formula & symmetry & functional & result \\
\hline
Al3O4(OH) & Cc & ML-r2SCAN & ion-clamped dielectric constant (r²SCAN) 3.0 \\
monoclinic FeGa2Al & No. 14 & ML-HSE06 & high-frequency dielectric constant ε∞ 20 \\
monoclinic CaV2O6 & No. 12 & ML-HSE06 & high-frequency dielectric constant ε∞ 3.6 \\
Ba2La2ZnW2O12 & R-3 & ML-r2SCAN & high-frequency dielectric constant ε∞ 4.6 \\
Ba2BiTaO6 & Fm-3m & ML-HSE06 & high-frequency dielectric constant ε∞ 4.8 \\
Sr3LaH9 & Pm-3m & ML-HSE06 & high-frequency dielectric constant ε∞ 4.5 \\
Hf3Ag6SnTe4O22 & P21/c & ML-r2SCAN & high-frequency dielectric constant ε∞ 5.2 \\
monoclinic C12H8N2O4S & No. 15 & ML-HSE06 & high-frequency dielectric constant ε∞ 3.2 \\
Sc6WO12 & Immm & ML-r2SCAN & ion-clamped dielectric constant (r²SCAN) 4.8 \\
trigonal HfMnSnO6 & No. 150 & ML-r2SCAN & high-frequency dielectric constant ε∞ 5.6 \\
orthorhombic RbZnPO4 & No. 33 & ML-r2SCAN & ion-clamped dielectric constant (r²SCAN) 2.5 \\
orthorhombic BaGe2O5 & No. 65 & ML-HSE06, on the structure from r2SCAN & high-frequency dielectric constant (HSE06) 3.7 \\
monoclinic B6N6H10 & No. 15 & ML-r2SCAN and r2SCAN+rVV10 & high-frequency dielectric constant ε∞ 2.8 \\
rhombohedral Ca4CdF10 & No. 166 & ML-r2SCAN+U and HSE06 & high-frequency dielectric constant ε∞ 2.2 \\
orthorhombic HgGe2O5 & No. 63 & ML-HSE06 & high-frequency dielectric constant ε∞ 3.9 \\
monoclinic K2Zn3H8 & No. 14 & ML-r2SCAN & ion-clamped dielectric constant (r²SCAN) 3.1 \\
Sr4Sb2S & I-42d & ML-r2SCAN and r2SCAN+rVV10 & high-frequency dielectric constant ε∞ 7.6 \\
arcanite (K2SO4) & - & ML-HSE06 & high-frequency dielectric constant ε∞ 2.2 \\
hexagonal (SF3)(BF4) & No. 186 & ML-r2SCAN and r2SCAN+rVV10 & high-frequency dielectric constant ε∞ 2.0 \\
KLu(SO4)2 & R-3 & ML-HSE06 & high-frequency dielectric constant ε∞ 2.4 \\
FeCu2O2 & I41/amd & ML-HSE06, on the structure from r2SCAN+rVV10 & high-frequency dielectric constant (HSE06) 6.5 \\
rhombohedral RaGa2As2O7 & No. 155 & ML-HSE06 & high-frequency dielectric constant ε∞ 3.0 \\
LiLaTe2 & P21/m & ML-r2SCAN & ion-clamped dielectric constant (r²SCAN) 7.5 \\
monoclinic CrWCl10 & No. 14 & ML-HSE06 & high-frequency dielectric constant ε∞ 4.0 \\